Machine-learning estimates, not calculations

Task: estimate the ML-predicted r2SCAN+rVV10 result for Nb₃Pt (110) [Pm3̄n] on TiSi₂ (021) [Cmcm].
Answer: work per unit area to separate the interface into two free surfaces 4.32 J/m^2

Task: estimate the ML-predicted r2SCAN+rVV10 result for Pm-3m ScRh3(100) on P21/c Pd7Se2(10-1).
Answer: work per unit area to separate the interface into two free surfaces 3.75 J/m^2

Q: What does ML-predicted r2SCAN+rVV10 give for NbIr₃ (111) [Pm3̄m] on ScNi₂ (110) [Fd3̄m]?
A: The work per unit area to separate the interface into two free surfaces is 4.65 J/m^2.

Q: What does ML-predicted r2SCAN+rVV10 give for ThN (111) [Fm3̄m] on AuSn₄ (001) [Ccce]?
A: The work per unit area to separate the interface into two free surfaces is 2.44 J/m^2.

Q: What does ML-predicted r2SCAN+rVV10 give for NbTe₄ (110) [P4/mcc] on In (001) [I4/mmm]?
A: The work per unit area to separate the interface into two free surfaces is 0.66 J/m^2.

Q: What does ML-predicted r2SCAN+rVV10 give for NbN (100) [Fm3̄m] on YH₂ (111) [Fm3̄m]?
A: The work per unit area to separate the interface into two free surfaces is 1.94 J/m^2.

Task: estimate the ML-predicted r2SCAN+rVV10 result for PrCd (100) [Pm3̄m] on Ir (110) [Fm3̄m].
Answer: work per unit area to separate the interface into two free surfaces 4.8 J/m^2

Task: estimate the ML-predicted r2SCAN+rVV10 result for Zr₃Te (100) [I4̄] on CaNb₂O₄ (100) [Pbcm] (remark: this method failed a lab check: work of separation).
Answer: work per unit area to separate the interface into two free surfaces 1.89 J/m^2

Q: What does ML-predicted r2SCAN+rVV10 give for NiTe₂ (0001) [P3̄m1] on V₅Si₃ (100) [I4/mcm]?
A: The work per unit area to separate the interface into two free surfaces is 2.76 J/m^2.

Task: estimate the ML-predicted r2SCAN+rVV10 result for TiH₂ (112) [I4/mmm] on CaZnF₄ (001) [I4₁/a] (remark: this method failed a lab check: work of separation).
Answer: work per unit area to separate the interface into two free surfaces 1.06 J/m^2

Q: What does ML-predicted r2SCAN+rVV10 give for Re (0001) [P6₃/mmc] on YB₂ (112̄0) [P6/mmm]?
A: The work per unit area to separate the interface into two free surfaces is 3.78 J/m^2.

Task: estimate the ML-predicted r2SCAN+rVV10 result for ZrC (100) [Fm3̄m] on SmRh (100) [Pm3̄m].
Answer: work per unit area to separate the interface into two free surfaces 3.95 J/m^2

Q: What does ML-predicted r2SCAN+rVV10 give for the Ce (111)/Ta-terminated tungsten carbide-type TaN (101̄1) interface (remark: this method has passed no lab check, and failed one on pairs that react)?
A: The reversible work per unit area to separate the interface into two free surfaces is 3.35 J/m^2.

Task: estimate the ML-predicted r2SCAN+rVV10 result for Nb (110) [Im3̄m] on TiIr₃ (110) [Pm3̄m].
Answer: work per unit area to separate the interface into two free surfaces 6.09 J/m^2

Task: estimate the ML-predicted r2SCAN+rVV10 result for LiTl (110) [Pm3̄m] on DyH₂ (110) [Fm3̄m].
Answer: work per unit area to separate the interface into two free surfaces 1.02 J/m^2

Q: What does ML-predicted r2SCAN+rVV10 give for Au (100) [Fm3̄m] on NaTlO₂ (101̄4) [R3̄m] (remark: this method failed a lab check: work of separation)?
A: The work per unit area to separate the interface into two free surfaces is 0.95 J/m^2.

Q: What does ML-predicted r2SCAN+rVV10 give for the CuAu (101)/TaC (110) interface (remark: this method has passed no lab check, and failed one on pairs that react)?
A: The reversible work per unit area to separate the interface into two free surfaces is 3.51 J/m^2.

Task: estimate the ML-predicted r2SCAN+rVV10 result for Si₃Ge (110) [P4̄m2] [diamond structure (100)] on HfSe₃ (001) [P2₁/m].
Answer: work per unit area to separate the interface into two free surfaces 0.4 J/m^2

Task: estimate the ML-predicted r2SCAN+rVV10 result for R-3m TlBiS2(10-14) on Fd-3m Si(100).
Answer: work per unit area to separate the interface into two free surfaces 1.34 J/m^2

Task: estimate the ML-predicted r2SCAN+rVV10 result for C2/m CuAl(11-2) on Fd-3m ScNi2(111).
Answer: work per unit area to separate the interface into two free surfaces 3.65 J/m^2

Q: What does ML-predicted r2SCAN+rVV10 give for R-3c PrAlO3(01-12) on Pnma BaI2(100)?
A: The work per unit area to separate the interface into two free surfaces is 0.86 J/m^2.

Task: estimate the ML-predicted r2SCAN+rVV10 result for Ni₃Sn₄ (100) [C2/m] on Zn₂V₂O₇ (110) [C2/m] (remark: this method failed a lab check: work of separation).
Answer: work per unit area to separate the interface into two free surfaces 1.24 J/m^2

Task: estimate the ML-predicted r2SCAN+rVV10 result for HoHg (111) [Pm3̄m] on NiSb (0001) [P6₃/mmc].
Answer: work per unit area to separate the interface into two free surfaces 3.12 J/m^2

Task: estimate the ML-predicted r2SCAN+rVV10 result for the Sn (100)/Nb₂C (011̄1) interface (remark: this method has passed no lab check, and failed one on pairs that react).
Answer: reversible work per unit area to separate the interface into two free surfaces 2.27 J/m^2